# A fitted model's guesses for real and hypothetical materials (not first-principles results)

ML-r2SCAN run on LaZr2C3 in Fddd, neutral C vacancy, C-rich finished: formation energy = -0.11 eV
ML-r2SCAN run on YCuGe₂ (yttrium copper germanide) in C2/m, neutral v_Y, at the Y-rich extreme finished: formation energy = 3.43 eV
ML-r2SCAN+rVV10 run on BrCLa in C2/m, neutral v_Br, at the Br-rich extreme finished: formation energy = 3.69 eV
ML-r2SCAN run on NaTm₂Cu₃Te₅ (sodium thulium copper telluride) in Cmcm, neutral v_Cu, at the Cu-rich extreme finished: formation energy = -0.15 eV
ML-r2SCAN run on Ti₂AgAl intermetallic in P4/mmm, neutral v_Al, at the Al-rich extreme finished: formation energy = 2.96 eV
ML-r2SCAN run on YAg₃Te₄ (yttrium silver telluride) in Pm3̄n, neutral v_Ag, at the Ag-rich extreme finished: formation energy = 0.44 eV
ML-r2SCAN run on SrCoZnGe₂ (strontium cobalt zinc germanide) in I4̄m2, neutral v_Ge, at the Ge-rich extreme finished: formation energy = 1.75 eV
ML-r2SCAN+U run on BiMnO₂₂Ta₇Ti in Amm2, neutral v_Ti, at the Ti-rich extreme finished: formation energy = 10.51 eV
ML-r2SCAN+rVV10 run on NbAl4Re2Si in P42nm, neutral Re vacancy, Re-rich finished: formation energy = 2.02 eV
ML-r2SCAN run on Sc₃MnGa₃Si₂ (scandium manganese gallium silicide) in P6̄2m, neutral v_Mn, at the Mn-rich extreme finished: formation energy = 0.89 eV
ML-r2SCAN run on TbZn₂Ga₂ intermetallic in I4/mmm, neutral v_Zn, at the Zn-rich extreme finished: formation energy = 0.97 eV
ML-r2SCAN run on CaLaHf intermetallic in P4/mmm, neutral v_La, at the La-rich extreme finished: formation energy = 1.58 eV
ML-r2SCAN run on CsHgAlTe₃ (cesium mercury aluminum telluride) in C2/c, neutral v_Hg, at the Hg-rich extreme finished: formation energy = 1.48 eV
ML-r2SCAN run on Ni5B2P in I4/mcm, neutral P vacancy, P-rich finished: formation energy = 1.72 eV
ML-r2SCAN+rVV10 run on LaAsSe in P4/nmm, neutral Se vacancy, Se-rich finished: formation energy = 3.24 eV
ML-r2SCAN run on CEr₂N₂O₂ in P3̄m1, neutral v_O, at the O-rich extreme finished: formation energy = 6.28 eV